monolayer PtS2 on Zn(0001) was studied in ML-r²SCAN+rVV10, where its work per unit area to rigidly separate the interface equals 0.6 J m⁻². Ti<sub>3</sub>Sb on AlN(000-1) was studied in ML-DFT (r2SCAN), where its γ<sub>int</sub> equals 1.5 J m⁻². titanium iodate [P-1] was studied in ML-r²SCAN+U, where its predicted electronic band gap equals 2.9 eV. Within ML-r²SCAN+U, copper(II) metasilicate [Pmc2<sub>1</sub>] is found to have a hole eff. mass of 8 m_e. The (100) surface plane of CaZnS<sub>2</sub> [Cmc2<sub>1</sub>] (from the bulk band edges) was studied in ML-r²SCAN+rVV10, where its E<sub>vac</sub> − E<sub>VBM</sub> equals 5.5 eV. Na<sub>2</sub>PtO<sub>2</sub> [Immm] (evaluated at temperature T = 300 K) was studied in ML-DFT (r2SCAN), where its lattice thermal conductivity without isotope scattering equals 20 W/m·K. Within ML-hybrid DFT (HSE06), Co<sub>4</sub>Ge<sub>3</sub>As<sub>6</sub>Se<sub>3</sub> [Pmmm] is found to have a predicted electronic band gap of 0.0 eV. the single-layer GaTe/CoSi<sub>2</sub>(110) interface was studied in ML-r²SCAN+rVV10 with HSE06 band edges (remark: this method failed a lab check), where its n-type Schottky barrier equals 0.6 eV. Within ML-r²SCAN with hybrid band edges, amorphous Zr0.6Dy0.4O1.54N0.17 on monolayer WS2 (remark: a learned potential made the glass; this method failed a lab check; 4f levels left out) is found to have a conduction band discontinuity ΔE<sub>c</sub> (positive if higher in the insulator) of 2.3 eV. Within ML-r²SCAN with HSE06 band edges, ScPd<sub>2</sub>Ga on N-terminated diamond(111) (remark: this method failed a lab check) is found to have an n-type Schottky barrier of 0.6 eV. Within ML-hybrid DFT (HSE06), the neutral O vacancy in GeHfO<sub>4</sub> [I-4] (O-rich conditions) is found to have a defect formation energy of 4.0 eV. InZr<sub>7</sub>N<sub>8</sub> [Fm-3m] was studied in ML-DFT (r2SCAN), where its elastic shear modulus equals 137 GPa.